Properties predicted by machine learning for real and hypothetical materials (not simulated directly):

ML-HSE06 + spin-orbit coupling run on AlP1−xSbx (x = 0.0625)/InxGa1−xP (x = 0.3125) heterojunction, pseudomorphic on GaP(001) (remark: this method failed a lab check) finished: CBO (second layer relative to the first layer) = 0.56 eV
ML-HSE06 + spin-orbit coupling run on Hg0.3125Zn0.375Cd0.3125Se/In0.125Al0.25Ga0.625As0.125Sb0.875 on InAs(001) (remark: this method failed a lab check) finished: CBO (second layer relative to the first layer) = 0.90 eV
ML-HSE06 + spin-orbit coupling run on InxGa1−xAs (x = 0.1875)/Si1−xGex (x = 0.5) heterojunction, pseudomorphic on GaAs(110) (remark: this method failed a lab check) finished: CBO (second layer relative to the first layer) = 0.02 eV
ML-HSE06 + spin-orbit coupling run on In0.625Ga0.375As0.125P0.875/Al0.4375Ga0.5625As0.5625Sb0.4375 heterojunction, pseudomorphic on InP(001) (remark: this method failed a lab check) finished: CBO (second layer relative to the first layer) = 0.51 eV